ML estimates for known or invented materials

Formula	Space group	System	Functional	Remark	Result
amorphous SiO2–HfO2 dielectric stack incorporating a layer of Dy–Nd–O with cation fractions of 75% Dy and 25% Nd	-	-	ML-DFT (r2SCAN)	a learned potential made the glass; this method failed a lab check; the HfO2 is largely crystalline	Vth shift -0.440 V
La2Ni3 on GaN(10-10)	-	-	ML-r2SCAN with HSE06 band edges	this method failed a lab check	ΦBn 1.01 eV
Al6 Cs1 O2 P5	I-42m, #121	(001) surface	ML-r2SCAN+rVV10	-	E_vac − E_VBM 1.64 eV
Mg2 N4 P1 Sc1	Pmn2_1, #31	-	ML-DFT (r2SCAN)	-	optical permittivity ε_opt 4.69
hexagonal Mg(0001) on top of tetragonal GeO2(110)	-	-	ML-r2SCAN+rVV10	this method failed a lab check	ideal work of separation 2.07 J m⁻²
VS2–MoSSe monolayer (S side down) interface	-	-	ML-r2SCAN+rVV10	-	work of adhesion W_adh for rigid separation 0.34 J m⁻²
As1 Mn8 Se7	P-6m2, #187	-	ML-r2SCAN+rVV10	-	shear modulus of elasticity 32.2 GPa
Pnnm CaCl2(110) on F-43m BN(110)	-	-	ML-r2SCAN+rVV10 with HSE06 band edges	-	ΔEv (CaCl2 relative to BN) -0.75 eV